KSmS2(10-14) on top of SrBi2O4(100); ML-r2SCAN+rVV10 with HSE06 band edges (remark: 4f levels left out); band offset VBM(KSmS2) − VBM(SrBi2O4): 0.7 eV
Bi2TeO5(100) on top of hexagonal MoS2(0001); ML-r2SCAN+rVV10 with HSE06 band edges; band offset VBM(Bi2TeO5) − VBM(MoS2): -0.3 eV